Machine-learning estimates, not calculations

| compound | symmetry | case | theory | association energy (neutral pair from neutral constituents, energy cost of separating the pair) [eV] |
|---|---|---|---|---|
| monoclinic HfO2 | P21/c | Sc on Hf's site next to interstitial Be | ML-estimated hybrid DFT (HSE06) | 3.86 |